Estimates for ideal, clean interfaces

- P63/mmc Pt2B(0001) on Fm-3m K2S(111): ML-r2SCAN+rVV10 (remark: this method failed a lab check: work of separation) W_sep 0.52 J m-2
- Pm-3m CoAl(100) on R-3m RbYS2(11-20): ML-r2SCAN+rVV10 (remark: this method failed a lab check: work of separation) W_sep 1.88 J m-2
- Pd(100) (Fm-3m) deposited on Hf2Ge(211) (I4/mcm): ML-r2SCAN+rVV10 W_sep 4.85 J m-2
- FeNi3(100) (Pm-3m) deposited on Ca2SiO4(100) (Pnma): ML-r2SCAN+rVV10 (remark: this method failed a lab check: work of separation) W_sep 0.85 J m-2
- Re(0001) in contact with KCl(110): ML-r2SCAN+rVV10 (remark: this method failed a lab check: a work of adhesion's change between two substrates) W_sep 0.45 J m-2
- ThRh3(110) (Pm-3m) deposited on Li2Te(111) (Fm-3m): ML-r2SCAN+rVV10 (remark: this method failed a lab check: work of separation) W_sep 1.78 J m-2
- V3B4(001) (Immm) deposited on NbN(10-10) (P-6m2): ML-r2SCAN+rVV10 W_sep 5.37 J m-2
- Re(10-10) (P63/mmc) deposited on CdGeAs2(110) (I-42d): ML-r2SCAN+rVV10 (remark: this method failed a lab check: work of separation) W_sep 2.76 J m-2
- Cmcm TaB(111) on Im-3m W(100): ML-r2SCAN+rVV10 W_sep 5.79 J m-2
- Fd-3m Co3O4(100) on Pm-3m BaSnO3(100): ML-r2SCAN+rVV10 W_sep 2.3 J m-2
- TiSi2(010) (Cmcm) deposited on Nb3Te4(10-10) (P63/m): ML-r2SCAN+rVV10 W_sep 2 J m-2
- Pm-3m ZrRh3(100) on Pnma Ir2Si(100): ML-r2SCAN+rVV10 W_sep 4.91 J m-2
- W(100) (Pm-3n) deposited on FeCo(110) (Pm-3m): ML-r2SCAN+rVV10 W_sep 5.3 J m-2
- R-3m Bi(01-12) on P-62m NaO(10-10): ML-r2SCAN+rVV10 (remark: this method failed a lab check: work of separation) W_sep 0.58 J m-2
- WTe2(001) (Pmn21) deposited on Cu3Sn(100) (Pmmn): ML-r2SCAN+rVV10 W_sep 0.57 J m-2
- HoHg(100) (Pm-3m) deposited on CaZnF4(001) (I41/a): ML-r2SCAN+rVV10 (remark: this method failed a lab check: work of separation) W_sep 2.33 J m-2